To the reader: each result here is what a machine-learned model estimates the named functional would give, not a calculation or measurement. Some random noise has been added.

Here the incremental binding energy (separate cluster and interstitial minus the combined complex, all neutral) for the complex formed when interstitial Hf joins a dopant-vacancy complex of composition C3V in Ge (Fd-3m) is given by surrogate HSE06 as 6.5 eV.
The interfacial segregation energy that surrogate r2SCAN assigns to interstitial S placed at the amorphous In0.9P0.1O1.6-on-Si(001) interface (remark: an idealized interface; a learned potential made the glass) is -1.47 eV.
If you need the relaxed separation energy per unit area for the CuAu(101)/Zr-ended aluminium diboride-type ZrB2(0001) interface with Cl at a coverage of 2/3 ML (remark: this method has passed no lab check, and failed one on pairs that react), surrogate r2SCAN+rVV10 gives 0.4 J/m².
For a complex of Na substituting for Ge and Cr on a host lattice site at nearest-neighbour separation in Ge (Fd-3m), we find the surrogate HSE06 defect-pair binding energy (all species neutral, positive for attraction) to be 1.4 eV.
The predicted interfacial dopant segregation energy for interstitial Na at an interface site in the Cr3Ga (relaxed from COD 1524415)/Si(111) stack (remark: an idealized interface), using surrogate r2SCAN, is -0.44 eV.
The surrogate HSE06 value of the neutral-interstitial binding energy for a single Zr interstitial bound to the Ge2V complex in silicon is 2.9 eV.
For the pairing energy (isolated neutral defects minus neutral pair, positive if bound) for the Mn_Ge substitutional defect next to N occupying one Ge site in SiGe (F-43m), the surrogate HSE06 value is 1.80 eV.
For reference, the surrogate r2SCAN relaxed adhesion energy (work per area to split the interface, minimized over which surface keeps the impurity) for Pd(111)/polar orthorhombic hafnia-type HfO2(210) with 13.1 P atoms per square nanometre between film and substrate (remark: not checked against measurements) is 0.3 J/m2.
What does surrogate HSE06 give for the neutral binding energy (referenced to the two isolated neutral defects, positive if pairing is favoured) of a pair of adjacent defects in LaAlO3 (R-3c) comprising an interstitial C atom and Cl at a site normally held by O? 2.3 eV.
When hafnon, HfSiO4 with the C_i defect sitting right next to the F_i defect is treated with surrogate HSE06, the pair binding energy (neutral charge states, negative if unbound) is 3.3 eV.
Evaluating the interstitial trapping energy (energy before capture minus energy after, neutral charge states throughout) for the Co_i defect added to a cluster of three Sn substituted next to a vacancy in germanium with surrogate HSE06 gives 2.3 eV.
[surrogate HSE06] The neutral-pair binding energy for Si containing a substitutional Nb atom and a single Hf interstitial as nearest neighbours is about 1.70 eV.
We report the surrogate HSE06 trapping energy (energy released when the neutral cluster binds one more neutral interstitial) for an interstitial W atom added to the dopant-decorated vacancy C4V in Si as 2.7 eV.
Note that the surrogate HSE06 pair dissociation energy (energy needed to split the neutral pair into isolated neutral defects) for the nearest-neighbour pair of Si substituting for Hf and Bi on the O sublattice in monoclinic HfO2 is 2.51 eV.
The predicted neutral-pair binding energy for the first-neighbour pair formed by a single vanadium atom replacing Sn and an interstitial Ti atom in SnO2, using surrogate HSE06, is about 1.73 eV.
With exchange and correlation described by surrogate r2SCAN, the relaxed work of adhesion for the interface between Al3Sc(111) and TaSi2(0001) (C40 structure) containing 5.1 F atoms per square nanometre (remark: not checked against measurements) is about 1.0 J/m².
Going by surrogate r2SCAN, the segregation energy (dopant energy at the best interface site minus that inside the semiconductor) for a single Se atom replacing Si placed at the Sb-on-Si(111) interface (remark: an idealized interface) should be about -1.67 eV.
Using surrogate HSE06, we find that the neutral binding energy (referenced to the two isolated neutral defects, positive if pairing is favoured) for P on the O sublattice and the Hf interstitial side by side in Si2N2O is 4.8 eV.
